Values estimated by a neural network for materials that may not exist (not simulated directly):

## AlNb₂Fe₅ (space group R3̄m)
ML-DFT (r2SCAN) results
current spin polarization: 18 %